Surrogate-model predictions

formula & theory & ideal work of separation [J/m2] \\
\hline
Pm-3m LuMg(100) on I4/mcm Mo2B(001) & ML-predicted r2SCAN+rVV10 & 3.38 \\
P4/mmm MnAl(201) on I4/mcm Ta2B(211) & ML-predicted r2SCAN+rVV10 & 3.89 \\